Output of a DFT surrogate for possibly hypothetical materials (not simulated directly):

Formula  Symmetry  Case  Functional  Adsorption energy of OH calculated with the RPBE functional [eV]
CoCd  Fd-3m  (111) surface  ML-RPBE  -0.1